Machine-learning estimates, not calculations

At the estimated r2SCAN+rVV10 level, an orthorhombic Ni2Ge(100)/fcc Au(110) junction shows a W_sep of 2.32 J/m².
According to estimated r2SCAN+rVV10, P63/mmc Mg(10-11) on Fd-3m NdPt2(100) has a W_sep of 2.53 J/m².